Learned estimates of DFT results (not calculations).

| Crystal | Symmetry | Theory | Result |
|---|---|---|---|
| La3GdZr4O14 | P4/mbm | ML-r²SCAN | electron polaron stabilization energy 205 meV |
| monoclinic barium lanthanum titanium oxide BaLa2TiO6(010) slab | P21/c | ML-r²SCAN | ESS − EV (filled surface states) 0.241 eV |
| tetragonal GaBAs2 | I-42d | ML-r²SCAN | Young modulus 185 GPa |
| orthorhombic calcium iridium silicide Ca3IrSi3 | Cmcm | ML-r²SCAN | average interband contribution to Im(ε) in the 800–2500 nm range 16.1 |